Rough figures, taken from calculations and perturbed at random.

System: Ta on Zr's site next to interstitial O in monoclinic ZrO2 (P21/c); functional: approximate r2SCAN meta-GGA; binding energy (positive if they attract) (Ta_Zr(+1) + O_i(+1) → Ta_Zr–O_i(+2)): -0.3 eV.
In approximate r2SCAN meta-GGA, the solute-vacancy binding energy (positive if they attract) associated with Ag-vacancy-assisted migration of Ag-site Si in fcc Ag is 0.15 eV.
For the segregation energy (from the interior of Ge) for interstitial H at the Si$_{0.5}$Ge$_{0.5}$/Ge(001) interface (1.55·10¹⁴ at./cm²) (remark: the alloy is an ordered stand-in), the approximate r2SCAN meta-GGA value is about -0.20 eV.
According to approximate r2SCAN (VASP, relaxed, cutoff ev: 450), the segregation energy from the bulk for B_Si at the a-Ti$_{0.50}$Si$_{0.50}$/Si contact (plane 4, site 4, 4 Si neighbours, sample 14) equals about -0.56 eV.
The approximate r2SCAN+rVV10 with HSE06 band edges prediction for the hole barrier from the lower sheet into the upper of PtSe2 on BiTeCl (remark: this method failed a lab check: barrier for holes) is -1.08 eV.
Note that the approximate HSE06 hybrid DFT top of the highest hop in which the guest moves for Cu migration by the vacancy mechanism in BeO (P63mc, wurtzite, on Be's site, paired with a vacancy of Be, charge -2, unpaired electrons: 1) is 0.36 eV.
The approximate HSE06 hybrid DFT data give the transition level below conduction band (+2/+1) for a Li$_\text{Ga}$-Be$_\text{Ga}$ pair in β-Ga$_2$O$_3$ (No. 12) (remark: the host may rearrange around Be_Ga–Li_Ga(+2); the host may rearrange around Be_Ga–Li_Ga(+1)) as about 4.11 eV.
The approximate r2SCAN+rVV10 prediction for the work of separation of HoHg(110) on a RbLaS2(10-14) substrate (remark: this method failed a lab check: work of separation) is 1.0 J/m².
Our approximate r2SCAN+rVV10 with HSE06 band edges estimate of the electron barrier for InGaO$_3$ (11$\bar{2}$0) contacted by LaCd (110) (remark: this method failed a lab check: a barrier's change between two metals on one substrate) is about -0.19 eV.
